Compound; Space group; Functional; Magnetic moment [μB/atom]
AgIrV₂Sr; P4/mmm; ML-r2SCAN; 0.001